Estimates for ideal, clean interfaces

- Co2MnGa (111) [Fm-3m]/Cu (110) [Fm-3m] interface: ML-r2SCAN+rVV10 work per unit area to separate the interface into two free surfaces 3.87 J/m^2